Machine-learning estimates, not calculations

Compound & Functional & Remark & Work of separation [J m⁻²] \\
\hline
TiGa3(112)/Y2MoO6(100) stack & ML-estimated r2SCAN+rVV10 & this method failed a lab check: work of separation & 1.5 \\
nickel arsenide (10-11)/ytterbium(110) stack & ML-estimated r2SCAN+rVV10 & - & 2.3 \\
Cmcm CaAg(010) on P-421m BaTe3(101) & ML-estimated r2SCAN+rVV10 & this method failed a lab check: work of separation & 2.1 \\
LiTl(110)/calcium metaborate (001) stack & ML-estimated r2SCAN+rVV10 & this method failed a lab check: work of separation & 0.5 \\
cobalt aluminide (110)/manganese dioxide (110) stack & ML-estimated r2SCAN+rVV10 & this method failed a lab check: work of separation & 2.4 \\
lithium(110)/calcium zirconate (010) stack & ML-estimated r2SCAN+rVV10 & this method failed a lab check: work of separation & 1.1 \\
Zr2Se(010)/yttrium orthovanadate (100) stack & ML-estimated r2SCAN+rVV10 & this method failed a lab check: work of separation & 2 \\
trinickel phosphide (110)/Ir3Ge7(110) stack & ML-estimated r2SCAN+rVV10 & - & 2.3 \\
zirconium diboride (0001)/aluminum antimonide (111)A stack & ML-estimated r2SCAN+rVV10 & this method failed a lab check: work of separation & 2.9 \\
trinickel silicide (110)/nickel disilicide (111) stack & ML-estimated r2SCAN+rVV10 & - & 4.7 \\
thulium(10-11)/rubidium bromide (110) stack & ML-estimated r2SCAN+rVV10 & this method failed a lab check: work of separation & 0.6 \\
P63cm YInO3(10-10) on F-43m ScNiSb(100) & ML-estimated r2SCAN+rVV10 & - & 1.9 \\
Fm-3m ZrN(100) on P4/mbm RbAlF4(001) & ML-estimated r2SCAN+rVV10 & this method failed a lab check: work of separation & 0.2 \\
chromium(110)–lanthanum indate (100) interface & ML-estimated r2SCAN+rVV10 & this method failed a lab check: a work of adhesion's change between two substrates & 2.8 \\
scandium trialuminide (110)/magnesium heptaboride (010) stack & ML-estimated r2SCAN+rVV10 & this method failed a lab check: work of separation & 2.8 \\
Fm-3m HfB12(100) on P4132 Ta3Al2C(100) & ML-estimated r2SCAN+rVV10 & - & 5.1 \\